# Surrogate-model predictions for possibly hypothetical materials (not simulated directly)

Task: estimate the ML-r²SCAN result for the (10-10) surface of MgHfV2O8 (space group P-3m1).
Answer: E − E$_{VBM}$ of occupied surface states 0.72 eV

Q: What does ML-r²SCAN give for a (001)-oriented Mg$_{2}$OSe surface (space group No. 59)?
A: The E − E$_{VBM}$ of occupied surface states is 0.124 eV.

Task: estimate the ML-r²SCAN result for a (011)-oriented β-calcium pentafluoroaluminate surface.
Answer: E − E$_{VBM}$ of occupied surface states 0.538 eV

Q: What does ML-r²SCAN give for a (102)-oriented Ca$_{3}$SiO$_{4}$Br$_{2}$ surface (space group No. 2)?
A: The E − E$_{VBM}$ of occupied surface states is 0.472 eV.